Please note that all values here are machine-learned estimates of the indicated method's results, not actual calculations or measurements. Some random noise has been added.

The value we adopt for the ML-predicted r²SCAN+rVV10 relaxed work of separation (cost per unit area of detaching the film, with the impurity on the more favourable face) of Os(0001) on MoN(10-10) with oxygen at a coverage of 0.75 ML where the two meet (remark: this method has passed no lab check, and failed one on pairs that react) is 1.8 J m-2.
As for Cu(001) on baddeleyite-structured HfO2(-111) with a sheet density of 9.2e14 boron atoms per cm² between them (remark: this method failed a lab check: a work of adhesion's change between two substrates), the relaxed film-substrate work of separation with ML-predicted r²SCAN+rVV10 comes out at about 1.2 J m-2.
In ML-predicted HSE06 hybrid DFT, the binding energy (positive if they attract) (between neutral defects) associated with F on O's site next to interstitial Cl in rutile TiO2 (P42/mnm) is about 2.2 eV.
ML-predicted r²SCAN+rVV10 | the interface between TiN(001) and AlF3(01-12) containing a sheet density of 6.2e14 phosphorus atoms per cm² (remark: this method failed a lab check: a work of adhesion's change between two substrates) | impurity-modified work of separation | 0.2 J m-2
Modelling Sn on Si's site next to Zn on Si's site in zinc-blende SiGe (F-43m, an ordered alloy) with ML-predicted HSE06 hybrid DFT, one finds that the association energy for neutral pair from neutral constituents (positive if bound) is 0.43 eV.
Our ML-predicted HSE06 hybrid DFT estimate of the binding energy for neutral pair from neutral constituents (isolated defects minus complex) for substitutional antimony next to a zinc interstitial in silicon is about 0.2 eV.
For C on O's site next to S on O's site in anatase TiO2 (I41/amd), ML-predicted HSE06 hybrid DFT gives the E$_b$ (energy released on pairing) for neutral defects as 1.73 eV.
[ML-predicted HSE06 hybrid DFT] The pair binding energy (neutral pair from neutral constituents, positive = bound) for an O vacancy complexed with La at the Si position in zircon (O4SiZr) is 7.0 eV.
For the P_Si substitutional defect sitting between the W film and the Si(100) surface (remark: an idealized interface), the bulk-to-interface transfer energy (dopant energy at the best interface site minus that in the semiconductor) expected from ML-predicted r2SCAN meta-GGA is -1.1 eV.
ML-predicted r2SCAN meta-GGA puts the dopant segregation energy for the Sn/SiGe(110) heterointerface hosting beryllium substituting for Si (remark: an idealized interface) at about -0.5 eV.
With the ML-predicted r²SCAN+rVV10 functional, the relaxed film-substrate work of separation for Ag(001) in contact with Ti-terminated Ti2SC(0001) across an interface containing silicon at an areal density of 12.6 nm^-2 (remark: this method has passed no lab check, and failed one on pairs that react) works out to 2.1 J m-2.
Evaluating the binding energy Eb (neutral defects, positive means attraction) for As on O's site next to Br on O's site in α-quartz SiO2 (P3221) with ML-predicted HSE06 hybrid DFT gives 3.71 eV.
ML-predicted r²SCAN+rVV10 puts the relaxed separation work (lower of the values for leaving the impurity on the film or on the substrate) for Ga(010)/polar orthorhombic hafnia-structured ZrO2(110) with sulfur at 1/3 monolayer coverage between film and substrate (remark: this method failed a lab check: a work of adhesion's change between two substrates) at about 0.96 J m-2.
Checked the ML-predicted r²SCAN+rVV10 impurity-modified work of separation for Sn(100) deposited over 4.2 oxygen atoms per square nanometre on Mo-terminated SrMoO3(001) (remark: this method has passed no lab check, and failed one on pairs that react) and got 0.46 J m-2.
For the chromium adatom and a single chlorine atom replacing Se side by side in 1L MoSe2 (remark: all defects neutral), the defect-pair binding energy expected from ML-predicted HSE06 hybrid DFT is about 1.7 eV.
[ML-predicted r2SCAN meta-GGA] The work of separation (relaxed, with the impurity staying on whichever surface gives the lower energy) for the W(110)/LaPO4(010) junction incorporating oxygen impurities at 1.2e15 cm⁻² (remark: not checked against measurements) is 0.32 J m-2.
